Formula; Symmetry; Theory; Formation energy [eV per atom]
RuSe3O9; P212121; ML-r²SCAN+U; -0.79